# ML estimates for known or invented materials (not calculations)

Q: What does ML-r2SCAN+rVV10 give for non-crystalline Zr$_{0.49}$Hf$_{0.38}$La$_{0.13}$O$_{0.81}$N$_{0.75}$ (remark: a learned potential made the glass)?
A: The ΔE$_{form}$ is -2.71 eV/atom.

Task: estimate the ML-r2SCAN meta-GGA result for Ru$_{3}$Mo on top of ZrO$_{2}$ (remark: a learned potential made the glass).
Answer: unrelaxed work of adhesion 2.34 J/m²

Q: What does ML-r2SCAN with hybrid band edges give for the GaN–Ca$_{0.8}$Ge$_{0.2}$O$_{1.2}$ interface (remark: a learned potential made the glass; this method failed a lab check)?
A: The conduction-edge offset (barrier for electrons) is 1.21 eV.

Q: What does ML-r2SCAN meta-GGA give for Sr$_{2}$PdZn$_{5}$ [P$\bar{3}$m1, No. 164]?
A: The plasma energy ħω_p is 4.60 eV.

Q: What does ML-r2SCAN+rVV10 with HSE06 band edges give for a titanium dopant on an indium site in AgIn$_{2}$AsSe$_{2}$ [I$\bar{4}$m2, No. 119] (remark: further charges may be stable)?
A: The transition level ε(1-/0) measured from the VBM is 0.91 eV.

Task: estimate the ML-r2SCAN meta-GGA result for an isolated Ag impurity in Zr (zirconium) [P6$_{3}$/mmc, No. 194].
Answer: solution energy relative to the elemental solute 0.29 eV

Q: What does ML-r2SCAN+rVV10 give for InGaSe$_{3}$ [P31c, No. 159]?
A: The conduction-band effective mass is 0.164 m₀.

Task: estimate the ML-r2SCAN with HSE06 band edges result for an antimony dopant on a selenium site in Nd$_{10}$Se$_{19}$ [P4$_{2}$/n, No. 86] (growth conditions giving the lowest defect formation energy) (remark: further charges may be stable).
Answer: defect formation energy E^f for a mid-gap Fermi level 0.92 eV

Q: What does ML-r2SCAN, quasi-harmonic to first order give for double perovskite Ca$_{2}$ScSbO$_{6}$?
A: The mean linear thermal expansion coefficient at 300 K from r2SCAN is 7.8 ×10⁻⁶ K⁻¹.

Q: What does ML-r2SCAN meta-GGA give for crystalline ZrCaN$_{2}$ on top of HfSiO$_{4}$ (remark: a learned potential made the glass)?
A: The unrelaxed work of adhesion is 1.69 J/m².

Task: estimate the ML-r2SCAN+rVV10 result for amorphous Ge38B62 at 2.981 g/cm³ (remark: a learned potential made the glass).
Answer: ΔE$_{form}$ 0.43 eV/atom

Q: What does ML-r2SCAN meta-GGA give for a neutral oxygen vacancy in Y$_{2}$MoSiO$_{8}$ [I$\bar{4}$, No. 82] (O-rich)?
A: The defect formation enthalpy ΔH$_{f}$ is 4.49 eV.